Learned estimates of DFT results for known or invented materials (not first-principles results)

Crystal & Method & Remark & Valence band offset (first layer relative to the second layer) [eV] \\
\hline
junction between In$_x$Al$_{1-x}$Sb (x = 0.0625) and Hg$_{0.6875}$Zn$_{0.25}$Cd$_{0.0625}$Se on a (001) ZnTe substrate & ML-HSE06 + SOC & this method failed a lab check & 0.59 \\
junction between GaSb and In$_x$Al$_{1-x}$As (x = 0.4375) on a (001) InP substrate & ML-HSE06 + SOC & this method failed a lab check & 1.17 \\
AlAs/AlAs0.5Sb0.5 on InP(001) & ML-HSE06 + SOC & this method failed a lab check & -0.39 \\
In0.25Al0.125Ga0.625As/In0.1875Ga0.8125As0.3125P0.6875 on InP(110) & ML-HSE06 + SOC & this method failed a lab check & 0.08 \\
Si0.8125Ge0.1875/Si0.96875Ge0.03125 on Si0.75Ge0.25(001) & ML-HSE06 + SOC & this method failed a lab check & 0.08 \\
junction between Al$_x$Ga$_{1-x}$Sb (x = 0.5) and GaAs$_{1-x}$Sb$_x$ (x = 0.6875) on a (110) GaSb substrate & ML-HSE06 + SOC & this method failed a lab check & -0.13 \\
junction between GaAs$_{1-x}$P$_x$ (x = 0.375) and Al$_x$Ga$_{1-x}$As (x = 0.1875) on a (001) In$_{0.125}$Al$_{0.875}$As substrate & ML-HSE06 + SOC & this method failed a lab check & 0.03 \\
MgS/GaAs0.8125P0.1875 on MgS0.8125Se0.1875(110) & ML-HSE06 + SOC & this method failed a lab check & -2.38 \\
junction between In$_{0.5625}$Al$_{0.1875}$Ga$_{0.25}$As and In$_x$Al$_{1-x}$P (x = 0.6875) on a (110) InP substrate & ML-HSE06 + SOC & this method failed a lab check & 0.42 \\
junction between GaAs$_{1-x}$Sb$_x$ (x = 0.3125) and Al$_{0.4375}$Ga$_{0.5625}$As$_{0.8125}$Sb$_{0.1875}$ on a (001) InP substrate & ML-HSE06 + SOC & this method failed a lab check & 0.29 \\
junction between Si$_{0.65625}$Ge$_{0.21875}$Sn$_{0.125}$ and Si on a (001) GaAs substrate & ML-HSE06 + SOC & this method failed a lab check & 0.26 \\
junction between CdTe and Zn$_x$Mg$_{1-x}$S (x = 0.5625) on a (001) GaAs substrate & ML-HSE06 + SOC & this method failed a lab check & 2.22 \\
junction between GaAs$_{1-x}$P$_x$ (x = 0.125) and Al$_x$Ga$_{1-x}$As (x = 0.4375) on a (001) GaAs substrate & ML-HSE06 + SOC & this method failed a lab check & 0.22 \\
In0.5Ga0.5As/GaAs on GaAs(001) & ML-HSE06 + SOC & this method failed a lab check & 0.19 \\
InAs0.1875P0.8125/AlAs0.4375Sb0.5625 on GaSb(001) & ML-HSE06 + SOC & this method failed a lab check & -0.23 \\
junction between GaAs$_{1-x}$Sb$_x$ (x = 0.8125) and AlAs$_{1-x}$Sb$_x$ (x = 0.125) on a (001) GaAs substrate & ML-HSE06 + SOC & this method failed a lab check & 1.29 \\